Machine-learning estimates, not calculations

P42/mnm ZnF2(101) on Pnma NdRhO3(011) by ML-predicted r2SCAN+rVV10 => work of separation 1.62 J/m²
film of PtAl(100) on Au(100) by ML-predicted r2SCAN+rVV10 => work of separation 2.47 J/m²
Fm-3m LaSe(100) on Pm-3m MgAg(110) by ML-predicted r2SCAN+rVV10 => work of separation 1.06 J/m²
Pm-3m PrMg(100) on I-42m Cu2CdSiTe4(001) by ML-predicted r2SCAN+rVV10 (remark: this method failed a lab check: work of separation) => work of separation 2.23 J/m²
film of Ag(111) on KZnF$_3$(110) by ML-predicted r2SCAN+rVV10 (remark: this method failed a lab check: work of separation) => work of separation 0.48 J/m²
film of Ce(001) on O-ended PdCoO$_2$(0001) (delafossite structure) by ML-predicted r2SCAN+rVV10 (remark: this method has passed no lab check, and failed one on pairs that react) => work of separation 5.43 J/m²
film of InS(101) on cubic CuI(110) by ML-predicted r2SCAN+rVV10 => work of separation 0.37 J/m²
film of Tm(0001) on BaAg$_2$(121) by ML-predicted r2SCAN+rVV10 => work of separation 1.8 J/m²
film of V(110) on V$_2$O$_5$(001) by ML-predicted r2SCAN+rVV10 (remark: this method failed a lab check: work of separation) => work of separation 4.63 J/m²
film of Gd$_3$BiO$_3$(20$\bar{1}$) on AgBr(100) by ML-predicted r2SCAN+rVV10 => work of separation 1.41 J/m²
P4/nmm ZrSiSe(001) on P63/mmc Re(0001) by ML-predicted r2SCAN+rVV10 => work of separation 1.63 J/m²
film of Nb$_3$Au(110) on t-HfO$_2$(100) by ML-predicted r2SCAN+rVV10 (remark: this method failed a lab check: work of separation) => work of separation 2.73 J/m²
film of NbPd$_3$(101) on FeBO$_3$(10$\bar{1}$1) by ML-predicted r2SCAN+rVV10 (remark: this method failed a lab check: work of separation) => work of separation 2.49 J/m²
film of SrMg(100) on ScF$_3$(100) by ML-predicted r2SCAN+rVV10 (remark: this method failed a lab check: work of separation) => work of separation 1.03 J/m²
film of Zr$_3$AlN(021) on TmAu(110) by ML-predicted r2SCAN+rVV10 => work of separation 2.75 J/m²
film of RuAl(110) on BaF$_2$(111) (fluorite structure) by ML-predicted r2SCAN+rVV10 (remark: this method failed a lab check: a work of adhesion's change between two substrates) => work of separation 0.57 J/m²